Predictions of a model fitted to DFT for possibly hypothetical materials

ML-r2SCAN+U and HSE06 predicts that monoclinic SrScF₅ in P2₁/c has a high-frequency dielectric constant of 2.25. ML-HSE06, on the structure from r2SCAN gives hexagonal Na₂O₂ in P6₃/mmc an optical dielectric constant ε_∞ calculated with HSE06 of 2.35. ML-HSE06 predicts that BeTlSb3P3HO6 in Pm has a high-frequency dielectric constant of 5.13. ML-PBEsol+U predicts that triclinic La₄MgCo₃O₁₂ in P-1 has a high-frequency dielectric constant of 8.7. ML-r²SCAN predicts that triclinic Li₂CaCeF₈ in P1 has an ε_elec from r2SCAN of 2.56. ML-HSE06 gives orthorhombic Ag₅PS₄Cl₂ in Amm2 a high-frequency dielectric constant of 5.20. ML-r2SCAN and HSE06 gives orthorhombic Sn₂TaO₅ in Pnma a high-frequency dielectric constant of 5.23. ML-HSE06 gives triclinic LiMn₂V₂F₁₅ in P1 a high-frequency dielectric constant of 2.55. ML-r²SCAN gives monoclinic KTh₂(AsO₄)₃ in C2/m an ε_elec from r2SCAN of 3.21. ML-r2SCAN and r2SCAN+rVV10 gives orthorhombic C₅H₄N₄S in Ibam a high-frequency dielectric constant of 3.36. ML-HSE06 gives rhombohedral Ti₂TeSe₆ in R3 a high-frequency dielectric constant of 15.7. ML-r²SCAN gives rhombohedral ZrV(BO₃)₂ in R-3 a high-frequency dielectric constant of 4.36. ML-HSE06 predicts that rhombohedral GdAlO₃ in R-3c has a high-frequency dielectric constant of 4.00. ML-HSE06 predicts that rhombohedral Sr₃YGaO₆ in R-3c has a high-frequency dielectric constant of 3.59. ML-r²SCAN predicts that orthorhombic Zr₆O₁₁ in Pmm2 has an ε_elec from r2SCAN of 6.87. ML-r²SCAN predicts that trigonal ordered Ga₂SiAsTe₀.₅Se₁.₅ in P3m1 has an ε_elec from r2SCAN of 8.4. ML-PBE0 gives cubic Sr₃MgO₄ in Pm-3m a high-frequency dielectric constant of 3.41. ML-r2SCAN and HSE06 predicts that tetragonal KNaGdAsO₅ in P4/nmm has a high-frequency dielectric constant of 2.94. ML-HSE06 gives SbZrO4 in P-1 a high-frequency dielectric constant of 4.69. ML-HSE06 gives Mg₃(PO₄)₂-III a high-frequency dielectric constant of 2.48. ML-r²SCAN gives rhombohedral ordered CuHf₀.₈Zr₀.₂O₃ in R3m an ε_elec from r2SCAN of 5.36. ML-r2SCAN+U and HSE06 predicts that LiFeAsO4 in Pnma has a high-frequency dielectric constant of 3.16. ML-HSE06 predicts that tetragonal Y₄Si₂O₇S₃ in I4₁/amd has a high-frequency dielectric constant of 4.51. ML-r²SCAN gives monoclinic Ba₂CaAs₂ in P2₁/c an ε_elec from r2SCAN of 6.94. ML-r2SCAN and HSE06 gives monoclinic La₃Y₁₃O₂₄ in C2 a high-frequency dielectric constant of 3.61. ML-r²SCAN predicts that monoclinic Ag₃GaS₃ in P2₁/m has a high-frequency dielectric constant of 8.1. ML-HSE06 predicts that triclinic Hf₃Si₃ClF₂₅ in P-1 has a high-frequency dielectric constant of 2.01. ML-HSE06 gives tetragonal MgFeScO₄ in P4₁22 a high-frequency dielectric constant of 3.90. ML-r2SCAN+U and HSE06 gives orthorhombic Al₄Ni₃GeMo₄O₁₇ in Pccn a high-frequency dielectric constant of 4.36. ML-HSE06 gives Ra4Ba4PtHf7O24 in P3m1 a high-frequency dielectric constant of 4.32. ML-r2SCAN and r2SCAN+rVV10 gives orthorhombic ordered Ga₃Bi₃Te₁.₅Se₀.₅S₃ in Pmc2₁ a high-frequency dielectric constant of 11.5. ML-HSE06 predicts that triclinic C₄H₃Br₃N₂ in P-1 has a high-frequency dielectric constant of 3.04.